## V3HfB8 (P6/mmm)
ML-r2SCAN, quasi-harmonic to first order results
mean linear thermal expansion coefficient at 300 K from r2SCAN: 6 10⁻⁶/K

## (0001) Bi14Zn6Hf3Yb6 surface (P3m1)
ML-r²SCAN results
vacuum work function: 4.4 eV

## AlNa3Te3 (C2/m), tellurium-site vacancy (V(Te)), under the most favorable growth conditions for the defect
ML-r2SCAN+rVV10 with HSE06 band edges results
remark: further charges may be stable
energy of defect formation with the Fermi level at the gap centre: 1.6 eV

## PdZnCu (Cmcm)
ML-r2SCAN+rVV10 results
ΔE_f: -0.3 eV/atom

## Pt4Tc6BeCs4S17 (C2/c)
ML-r²SCAN results
m_h*: 4 mₑ

## rhombohedral B(11-20)/orthorhombic GeSe(001) junction
ML-r2SCAN+rVV10 with HSE06 band edges results
VBO (B − GeSe): 0.5 eV

## (12-31) La3OTe3 surface (P6_3/m)
ML-r2SCAN+rVV10 results
E_surf: 0.6 J m⁻²

## LiAl2TaMo2N6 (C2221)
ML-r²SCAN results
electronic contribution to the dielectric constant from r2SCAN: 12